Estimates for ideal, clean interfaces

formula	theory	remark	W_sep [J m⁻²]
tetragonal Ti5Te4(110)/hexagonal NbB2(10-11)	ML-r²SCAN+rVV10	-	1.25
face-centered cubic Ag(100)/cubic Li3Sb(110)	ML-r²SCAN+rVV10	this method failed a lab check: work of separation	1.27
cubic RhSi(110)/tetragonal CuInSe2(110)	ML-r²SCAN+rVV10	this method failed a lab check: work of separation	1.19
Im-3m W(100) on P63/mmc VP(10-10)	ML-r²SCAN+rVV10	-	4.25